- ruthenium carbide [I4cm, #108]: ML-HSE estimated band gap 0.00 eV
- Bi4O3Te3 [Pmc2_1, #26]: ML-DD-RSH-CAM with spin-orbit coupling estimated band gap 0.54 eV
- Mn2ZnSnSe4 [P-42m]: ML-GW (G₀W₀@HSE06) estimated band gap 1.24 eV
- AgCd(HF2)F4 [P-1]: ML-HSE estimated band gap 2.81 eV